Properties predicted by machine learning for possibly hypothetical materials:

With ML-r2SCAN+rVV10, we obtain for a-Nb0.77Zr0.23Ox (remark: a learned potential made the glass) a Young's modulus E of 79 GPa.
With ML-HSE06+D3, we obtain for C2H4O2SeS (P21/c) an estimated Eg of 3.9 eV.
With ML-r2SCAN, we obtain for the ZnS (110)–PdGe interface an areal energy density of the interface of 1.2 J m⁻².
Calculations on In (101) [I4/mmm] deposited on Si3Ge (210) [P-4m2] [diamond structure (310)] with ML-r2SCAN+rVV10 with HSE06 band edges (remark: this method failed a lab check) yield an n-SBH of 0.5 eV.